Approximate values from a learned model for real and hypothetical materials.

With ML-r²SCAN+rVV10 with HSE06 band edges, we obtain for an YRh2(100) (Fd-3m)/Ca4Sb2O(001) (I4/mmm) stack (remark: this method failed a lab check) an electron barrier of 0.51 eV.

Calculations on a Nb3Ge(100) (Pm-3n)/BaGeO3(001) (P212121) stack with ML-r²SCAN+rVV10 with HSE06 band edges (remark: this method failed a lab check) yield an electron barrier of 0.47 eV.

Calculations on a TiSi2(001) (Fddd)/FeSi2(110) (Cmce) stack with ML-r²SCAN+rVV10 with HSE06 band edges (remark: this method failed a lab check) yield an electron barrier of 1.07 eV.

Calculations on a Mo3B2(110) (P4/mbm)/CaCN2(01-12) (R-3m) stack with ML-r²SCAN+rVV10 with HSE06 band edges (remark: this method failed a lab check) yield an electron barrier of 2.06 eV.